Properties predicted by machine learning for known or invented materials

## In3Pt2 (No. 164), In and Pt on each other's sites, charge: 0
ML-r²SCAN results
close anti-site pair energy: 2.23 eV

## MnSe (manganese(II) selenide) (No. 194), Mn and Se on each other's sites, charge: 0
ML-r²SCAN+rVV10 results
close anti-site pair energy: 8.18 eV